Machine-learning estimates, not calculations

| Formula | Space group | Case | Functional | Result |
|---|---|---|---|---|
| monoclinic zirconium oxide | - | pair made of a Mg substitutional on Zr and a Mn interstitial defect | ML-predicted HSE | E$_b$ (energy cost of separating the pair) for Mg$_{\mathrm{Zr}}$′′ + Mn$_{\mathrm{i}}^{••}$ → (Mg$_{\mathrm{Zr}}$-Mn$_{\mathrm{i}}$)$^{×}$ 1.71 eV |
| diamond cubic Si | Fd-3m | Ag on Si's site next to interstitial Cu | ML-estimated HSE | E$_b$ (energy cost of separating the pair) for Ag$_{\mathrm{Si}}$′ + Cu$_{\mathrm{i}}^{×}$ → (Ag$_{\mathrm{Si}}$-Cu$_{\mathrm{i}}$)′ 1.27 eV |
| beta-trisilicon tetranitride | - | pair made of an As substitutional on N and a Ga substitutional on N | estimated HSE | E$_b$ (energy cost of separating the pair) for neutral pair from neutral constituents 0.76 eV |
| molybdenite (molybdenum(IV) sulfide) | P6$_3$/mmc | pair made of a Mg substitutional on Mo and a F interstitial defect | ML-predicted HSE | E$_b$ (energy cost of separating the pair) for Mg$_{\mathrm{Mo}}$′ + F$_{\mathrm{i}}$′ → (Mg$_{\mathrm{Mo}}$-F$_{\mathrm{i}}$)′′ 0.31 eV |
| alpha-aluminium oxide | - | pair made of a Cl interstitial defect and a Cu interstitial defect | ML-estimated HSE | E$_b$ (energy cost of separating the pair) for Fermi level at the valence band maximum -1.19 eV |
| aluminium nitride (AlN) | - | pair made of a Fe substitutional on Al and a H interstitial defect | ML-predicted HSE | E$_b$ (energy cost of separating the pair) for neutral pair from neutral constituents 2.35 eV |
| alpha-quartz silicon(IV) oxide | P3$_2$21 | pair made of a Ga substitutional on O and a K interstitial defect | ML-HSE | E$_b$ (energy cost of separating the pair) for Ga$_{\mathrm{O}}$′ + K$_{\mathrm{i}}^{•}$ → (Ga$_{\mathrm{O}}$-K$_{\mathrm{i}}$)$^{×}$ 1.69 eV |
| monoclinic hafnium dioxide | P2$_1$/c | pair made of an As substitutional on Hf and a Mn interstitial defect | ML-predicted HSE | E$_b$ (energy cost of separating the pair) for As$_{\mathrm{Hf}}^{•}$ + Mn$_{\mathrm{i}}^{•••}$ → (As$_{\mathrm{Hf}}$-Mn$_{\mathrm{i}}$)$^{••••}$ 0.2 eV |
| gallium mononitride (GaN) | - | pair made of Ga on the N site and a Ge substitutional on Ga | ML-HSE | E$_b$ (energy cost of separating the pair) for Ga$_{\mathrm{N}}$′′ + Ge$_{\mathrm{Ga}}^{•}$ → (Ga$_{\mathrm{N}}$-Ge$_{\mathrm{Ga}}$)′ 1.81 eV |
| 3C-carborundum | F-43m | pair made of a P substitutional on Si and a C vacancy | estimated HSE | E$_b$ (energy cost of separating the pair) for neutral pair from neutral constituents 1.38 eV |
| hafnium(IV) silicate (HfSiO$_4$) | I4$_1$/amd | pair made of a Ba substitutional on Hf and a Fe substitutional on Si | ML-estimated HSE | E$_b$ (energy cost of separating the pair) for Fermi level at the conduction band minimum -1.27 eV |
| beta-gallia | C2/m | pair made of a Ba substitutional on Ga and a Si substitutional on Ga | surrogate HSE | E$_b$ (energy cost of separating the pair) for Ba$_{\mathrm{Ga}}^{×}$ + Si$_{\mathrm{Ga}}^{•}$ → (Ba$_{\mathrm{Ga}}$-Si$_{\mathrm{Ga}}$)$^{•}$ 0.43 eV |
| germanium (Ge) | - | pair made of P at a substitutional site and a Li interstitial defect | ML-estimated HSE | E$_b$ (energy cost of separating the pair) for P$_{\mathrm{Ge}}^{•}$ + Li$_{\mathrm{i}}^{•}$ + 2 e⁻ → (P$_{\mathrm{Ge}}$-Li$_{\mathrm{i}}$)$^{×}$ 0.02 eV |
| bixbyite In2O3 | Ia-3 | vacancy of In next to interstitial Ni | surrogate HSE | E$_b$ (energy cost of separating the pair) for V$_{\mathrm{In}}$′′′ + Ni$_{\mathrm{i}}^{••}$ → (V$_{\mathrm{In}}$-Ni$_{\mathrm{i}}$)′ 4.44 eV |
| cubic Sc2O3 | Ia-3 | P on Sc's site next to a vacancy of O | ML-estimated HSE | E$_b$ (energy cost of separating the pair) for P$_{\mathrm{Sc}}^{••}$ + V$_{\mathrm{O}}^{••}$ → (P$_{\mathrm{Sc}}$-V$_{\mathrm{O}}$)$^{••••}$ -0.07 eV |
| zinc-blende GaAs | F-43m | Mn on Ga's site next to Sn on Ga's site | surrogate HSE | E$_b$ (energy cost of separating the pair) for neutral pair from neutral constituents 1.32 eV |
| magnesium monoxide (MgO) | - | pair made of a Cu substitutional on Mg and a Fe interstitial defect | ML-HSE | E$_b$ (energy cost of separating the pair) for Cu$_{\mathrm{Mg}}$′ + Fe$_{\mathrm{i}}^{•}$ → (Cu$_{\mathrm{Mg}}$-Fe$_{\mathrm{i}}$)$^{×}$ 1.17 eV |
| h-boron nitride | - | pair made of a Li substitutional on B and an O substitutional on N | ML-predicted HSE | E$_b$ (energy cost of separating the pair) for Li$_{\mathrm{B}}^{×}$ + O$_{\mathrm{N}}^{•}$ → (Li$_{\mathrm{B}}$-O$_{\mathrm{N}}$)$^{•}$ 2.4 eV |
| 2H-tungsten(IV) sulfide | P6$_3$/mmc | pair made of a F substitutional on S and a Ti substitutional on W | ML-HSE | E$_b$ (energy cost of separating the pair) for F$_{\mathrm{S}}^{•}$ + Ti$_{\mathrm{W}}$′ → (F$_{\mathrm{S}}$-Ti$_{\mathrm{W}}$)$^{×}$ 1.35 eV |
| C | Fd-3m | B on C's site next to Cl on C's site | ML-estimated HSE | E$_b$ (energy cost of separating the pair) for Fermi level at the valence band maximum 4.09 eV |
| InGaZnO4 | P2/m | Si on Ga's site next to a vacancy of In, an ordered alloy | ML-HSE | E$_b$ (energy cost of separating the pair) for Si$_{\mathrm{Ga}}^{•}$ + V$_{\mathrm{In}}^{×}$ → (Si$_{\mathrm{Ga}}$-V$_{\mathrm{In}}$)$^{•}$ 0.26 eV |
| gallium monophosphide (GaP) | - | pair made of a Te substitutional on P and a Fe interstitial defect | ML-estimated HSE | E$_b$ (energy cost of separating the pair) for Fermi level at the conduction band minimum 0.06 eV |
| hexagonal lanthanum(III) oxide | P-3m1 | pair made of an As substitutional on La and a C substitutional on O | ML-predicted HSE | E$_b$ (energy cost of separating the pair) for As$_{\mathrm{La}}$′′′′ + C$_{\mathrm{O}}$′′ → (As$_{\mathrm{La}}$-C$_{\mathrm{O}}$)′′′′′′ -0.15 eV |